- P4/mmm TiAl(110) on I41/amd Mg2NF(001): ML-r2SCAN+rVV10 with HSE06 band edges (remark: this method failed a lab check) n-type barrier height 1.10 eV
- triclinic Hf₁₅AsO₃₂ (P1, triclinic), at T = 300 K: ML-r2SCAN monoisotopic lattice thermal conductivity 5.4 W/(m·K)
- BaMnO(BO3) (Pnma): ML-r2SCAN+U electronic part of the relative permittivity (ε_el) 3.86
- amorphous P0.6Ga0.4O2.1 on GaN: ML-r2SCAN with hybrid band edges (remark: a learned potential made the glass; this method failed a lab check) conduction-edge offset (insulator relative to the semiconductor) 3.23 eV
- orthorhombic Sc₂ZnSe₄ (Pnma, orthorhombic), (210) face: ML-r2SCAN specific surface energy 0.57 J/m²
- trigonal BaSiSeO₆ (P312, trigonal), neutral vacancy on the O sublattice (V_O), O-rich growth conditions: ML-r2SCAN formation energy E_f 2.21 eV
- rhombohedral CuLaO₃, (112̄0) face: ML-RPBE E_ads of OH (RPBE) 0.89 eV
- monoclinic HfZn₂K₂SeS₄ (C2/c, monoclinic), (401) face: ML-r2SCAN+rVV10 specific surface energy 0.48 J/m²
- tetragonal NpPS₄ (I4₁/acd, tetragonal), (112) face, from the bulk band edges: ML-HSE06 ionization energy 6.58 eV
- orthorhombic Ta₂Zr₆O₁₇ (Ima2, orthorhombic): ML-r2SCAN and HSE06 static dielectric constant κ 35.6
- monoclinic W₄La₂O₁₅ (P2₁/c, monoclinic): ML-r2SCAN (remark: without LO-TO splitting) highest phonon wavenumber at q = 0 (without LO–TO splitting) 986 1/cm
- rhombohedral AgKCl₂ (R3̄m, rhombohedral): ML-r2SCAN+rVV10 rigidity modulus 8.4 GPa